Predictions of a model fitted to DFT for materials that may not exist (not simulated directly):

Calculations on amorphous Hf56Mg37La7 oxide with ML-r2SCAN+rVV10 (remark: a learned potential made the glass) yield an energy of formation ΔE$_{f}$ of -3.50 eV per atom.
Calculations on a-Al-Sr-Lu-Hf-O-N (cation ratio Al:Sr:Lu:Hf = 41:23:19:17, N/(N+O) = 0.15) with ML-r2SCAN+rVV10 (remark: a learned potential made the glass) yield an energy of formation ΔE$_{f}$ of -3.10 eV per atom.
Calculations on amorphous germanium titanium hafnium tellurium oxide (Ti/(Ge+Ti+Hf+Te) = 0.15, Hf/(Ge+Ti+Hf+Te) = 0.13, Te/(Ge+Ti+Hf+Te) = 0.08) with ML-r2SCAN+rVV10 (remark: a learned potential made the glass) yield an energy of formation ΔE$_{f}$ of -2.16 eV per atom.
With ML-r2SCAN+rVV10, we obtain for amorphous Ba46Te37In17 oxide (remark: a learned potential made the glass) an energy of formation ΔE$_{f}$ of -2.13 eV per atom.
With ML-r2SCAN+rVV10, we obtain for amorphous Al58Si32Mo10 oxide (remark: a learned potential made the glass) an energy of formation ΔE$_{f}$ of -3.01 eV per atom.
Calculations on a-SiNaBAlO$_{x}$ (Si:Na:B:Al = 35:34:22:9) with ML-r2SCAN+rVV10 (remark: a learned potential made the glass) yield an energy of formation ΔE$_{f}$ of -2.72 eV per atom.
With ML-r2SCAN+rVV10, we obtain for a-ZrTaTeO$_{x}$ (Zr:Ta:Te = 48:34:18) (remark: a learned potential made the glass) an energy of formation ΔE$_{f}$ of -2.99 eV per atom.
Calculations on a-Hf-Si-Al-O-N (cation ratio Hf:Si:Al = 73:21:6, N/(N+O) = 0.5) with ML-r2SCAN+rVV10 (remark: a learned potential made the glass) yield an energy of formation ΔE$_{f}$ of -2.51 eV per atom.